Calculated results with some random noise added

alpha-quartz SiO2 (P3221), Al at a site normally held by Si paired with a single As atom replacing Si at nearest-neighbour distance by approximate HSE06 -> binding energy, neutral complex from neutral partners 4.55 eV
InGaZnO4 (P2/m), nearest-neighbor pair of a Sn atom occupying an In site and a Sn atom occupying an In site, an ordered alloy by approximate HSE06 -> binding energy (Fermi level at the conduction band's bottom) -0.6 eV
CuAu-type InGaAs2, C on the As sublattice as a nearest neighbour of a single C atom replacing As, an ordered alloy by approximate HSE06 -> binding energy (positive if they attract) (C_As(-1) + C_As(-1) + 4 h⁺ → C_As–C_As(+2)) 1.33 eV
baddeleyite (ZrO2), one Cl atom in place of a host O atom and a single F atom replacing O side by side by approximate HSE06 -> fixed-charge binding energy (q = +2) 0.16 eV
bixbyite In2O3 (Ia-3), nearest-neighbour pair of Mg on the In sublattice and substitutional Mg on the In site by approximate HSE06 (remark: the host may rearrange around Mg_In–Mg_In(+1); the host may rearrange around Mg_In(+1)) -> binding energy evaluated at the host's own trapped hole's level 1.19 eV
wurtzite GaN, nearest-neighbor pair of a vacant nitrogen site and a vacancy on the gallium site by approximate HSE06 -> defect-pair binding energy for v_Ga(-1) + v_N(+1) → v_Ga–v_N(0) 2.29 eV
wurtzite AlN (P63mc), nearest-neighbor pair of a vacant aluminum site and calcium replacing an aluminum atom by approximate HSE06 (remark: Ca_Al–v_Al can rearrange into a lower defect; v_Al can rearrange into a lower defect) -> stabilization energy of the pair in Ca_Al(-1) + v_Al(-2) → Ca_Al–v_Al(-3) -0.26 eV
sinoite (Si2N2O), C substituting for N next to a H_i interstitial by approximate HSE06 (remark: C_N–H_i(-2) is lower with its parts further apart) -> binding energy at E_F = the conduction band's bottom -0.29 eV
monoclinic HfO2, Al_Hf-Sr_Hf complex by approximate HSE06 (remark: the host may rearrange around Al_Hf–Sr_Hf(0); the host may rearrange around Sr_Hf(0)) -> fixed-charge binding energy (q = 0) 1.27 eV
Hf0.5Zr0.5O2 in hafnia's polar orthorhombic form, with Hf and Zr in alternate (001) planes, C at a site normally held by O immediately neighbouring a single W atom replacing Hf by approximate HSE06 -> stabilization energy of the pair in C_O(-2) + W_Hf(+1) → C_O–W_Hf(-1) 2.17 eV
diamond cubic Si (Fd-3m), single Cl interstitial adjacent to substitutional Sb on the Si site by approximate HSE06 (remark: Sb_Si–Cl_i(+2) is lower with its parts further apart) -> binding energy (positive if they attract) (Sb_Si(+1) + Cl_i(+1) → Sb_Si–Cl_i(+2)) -0.12 eV
zinc-blende GaAs, Ga monovacancy and Se substituting for As on neighbouring sites by approximate HSE06 (remark: v_Ga can rearrange into a lower defect) -> fixed-charge binding energy (q = -2) 1.52 eV
4H-SiC, extra, interstitial fluorine atom beside a carbon interstitial by approximate HSE06 (remark: the host may rearrange around C_i–F_i(0)) -> reaction energy gain for C_i(+1) + F_i(-1) → C_i–F_i(0) 1.67 eV
β-Ga2O3, complex of the Ga_i defect and substitutional C on the O site at nearest-neighbour separation by approximate HSE06 -> binding energy (positive if they attract) (between neutral defects) 3.94 eV
α-Al2O3 (R-3c), Ge on Al's site next to N on O's site by approximate HSE06 -> association energy for Ge_Al(-1) + N_O(-1) → Ge_Al–N_O(-2) -0.41 eV
bulk 2H-WS2, Cl_S-V_S pair by approximate HSE06 -> energy lowering upon pairing, Cl_S(0) + v_S(-1) → Cl_S–v_S(-1) 0.47 eV